ZnBe5N4 (Pmmn)
functional: ML-r2SCAN meta-GGA
mean electron mass: 0.49 electron masses

glassy Ge$_{0.61}$Te$_{0.39}$
functional: ML-r2SCAN meta-GGA
remark: a learned potential made the glass
static dielectric constant: 28.4

Mg$_{18}$Al$_2$GaPt$_3$ (No. 8)
functional: ML-r2SCAN meta-GGA
energy of formation: -0.31 eV per atom

glassy Sb$_{0.51}$As$_{0.38}$Ga$_{0.11}$
functional: ML-r²SCAN+D3
remark: a learned potential made the glass
formation energy: -0.08 eV/atom

BaNb$_4$O$_8$(VO$_4$)$_2$ (No. 121), vacancy on the Nb sublattice, Δμ at the growth limit of lowest defect ΔH$_f$
functional: ML-r²SCAN with HSE06 band edges
remark: further charges may be stable
formation energy with Fermi level in mid gap: 5.72 eV

K$_2$YNpTe$_4$ (No. 10), (201) surface, from the bulk band edges
functional: ML-r²SCAN+rVV10
ionization potential: 4.09 eV

ZrNH (No. 62)
functional: ML-HSE06 hybrid DFT
estimated band gap: 1.53 eV

monolayer GaS on NiTe2
functional: ML-r²SCAN+rVV10
unrelaxed work of separation: 0.24 J/m²